barium ruthenium germanide (BaRu<sub>2</sub>Ge<sub>2</sub>) [I4/mmm] was studied in ML-DFT (r2SCAN), where its intraband plasma frequency equals 2.5 eV.
Ni6In2C [P4/mmm] was studied in ML-DFT (r2SCAN), where its intraband plasma frequency equals 3.2 eV.
Within ML-DFT (r2SCAN), the Mn-Fe-Ir-W compound MnFe<sub>2</sub>Ir<sub>2</sub>W [Imm2] is found to have an intraband plasma frequency of 3.1 eV.
SrAgTaZn2 [R3c] was studied in ML-DFT (r2SCAN), where its intraband plasma frequency equals 3.0 eV.
Ni4RhPt7 [C2] was studied in ML-DFT (r2SCAN), where its intraband plasma frequency equals 4.6 eV.
Within ML-DFT (r2SCAN), vanadium zinc phosphide (V<sub>5</sub>ZnP<sub>3</sub>) [P6<sub>3</sub>/mcm] is found to have an intraband plasma frequency of 2.1 eV.
Within ML-DFT (r2SCAN), CrCo<sub>3</sub>Si<sub>3</sub>Ge<sub>9</sub> [R-3m] is found to have an intraband plasma frequency of 2.5 eV.
the Y-Pd-Pt-Bi compound Y<sub>7</sub>Pd<sub>8</sub>PtBi<sub>8</sub> [R3m] was studied in ML-DFT (r2SCAN), where its intraband plasma frequency equals 2.3 eV.
the La-Cu-Sn compound LaCu<sub>2</sub>Sn<sub>2</sub> [P2<sub>1</sub>/m] was studied in ML-DFT (r2SCAN), where its intraband plasma frequency equals 4.4 eV.
Sc<sub>4</sub>InSbN<sub>2</sub> [P-6m2] was studied in ML-DFT (r2SCAN), where its intraband plasma frequency equals 4.0 eV.
Within ML-DFT (r2SCAN), Gd3As2Pd12Au [P63mc] is found to have an intraband plasma frequency of 2.5 eV.
Ti2GaAl [P4/mmm] was studied in ML-DFT (r2SCAN), where its intraband plasma frequency equals 4.9 eV.
Within ML-DFT (r2SCAN), the La-Ti-In-Cu compound La<sub>6</sub>Ti<sub>3</sub>In<sub>4</sub>Cu<sub>6</sub> [P-6m2] is found to have an intraband plasma frequency of 1.8 eV.
Within ML-DFT (r2SCAN), the Sr-Pd-Ag compound Sr<sub>3</sub>Pd<sub>2</sub>Ag<sub>9</sub> [Immm] is found to have an intraband plasma frequency of 4.4 eV.
Ta3Tl4Bi2Te10 [C2/m] was studied in ML-r2SCAN+rVV10, where its intraband plasma frequency equals 1.5 eV.
the Mn-Fe-Co compound MnFe<sub>5</sub>Co<sub>6</sub> [Immm] was studied in ML-DFT (r2SCAN), where its intraband plasma frequency equals 5.7 eV.
Within ML-DFT (r2SCAN), the Zr-Ru-Au compound Zr<sub>5</sub>Ru<sub>4</sub>Au [P4/mmm] is found to have an intraband plasma frequency of 3.9 eV.
manganese nickel germanide (Mn<sub>2</sub>NiGe<sub>2</sub>) [Pmc2<sub>1</sub>] was studied in ML-DFT (r2SCAN), where its intraband plasma frequency equals 2.7 eV.
titanium molybdenum tin germanide (Ti<sub>3</sub>Mo<sub>3</sub>SnGe) [R3] was studied in ML-DFT (r2SCAN), where its intraband plasma frequency equals 2.4 eV.
Within ML-r2SCAN, from the Fermi surface, tantalum carbide (Ta<sub>4</sub>C<sub>3</sub>) [Pm-3m] is found to have an average unscreened plasma frequency of 4.8 eV.
Within ML-DFT (r2SCAN), lanthanum magnesium nitride (LaMg<sub>4</sub>N<sub>6</sub>) [Cmcm] is found to have an intraband plasma frequency of 2.2 eV.
Within ML-DFT (r2SCAN), the Mg-Pd-In compound Mg<sub>6</sub>Pd<sub>2</sub>In [P-3m1] is found to have an intraband plasma frequency of 6.0 eV.
the Zr-Sn-Fe compound Zr<sub>2</sub>SnFe [P6<sub>3</sub>/mmc] was studied in ML-DFT (r2SCAN), where its intraband plasma frequency equals 2.7 eV.
the Nd-Ag-Cd compound NdAgCd [P6<sub>3</sub>mc] was studied in ML-DFT (r2SCAN), where its intraband plasma frequency equals 3.5 eV.